C$_{6}$HfTa$_{5}$ (C2/m, No. 12) by ML-r2SCAN -> minimum unscreened plasma energy over polarizations 6.7 eV
Cd(BrO3)2 (P212121) by ML-r²SCAN+rVV10 -> estimated hydrostatic deformation potential of the gap (dE_g/dlnV) 0.4 eV
S$_{6}$Se$_{2}$SnW$_{3}$ (P3m1, No. 156) by ML-r²SCAN+rVV10 -> highest phonon frequency ω$_{max}$ 440 cm^-1
GaPr$_{3}$ (I-4, No. 82) by ML-r2SCAN -> interband ε$_{2}$ at 1.5 eV 32